TaPt<sub>2</sub> (space group P6<sub>4</sub>22, hexagonal), Pt–Ta exchange defect, charge: 0 | ML-r2SCAN meta-GGA | antisite pair formation energy (nearby sites): 2.54 eV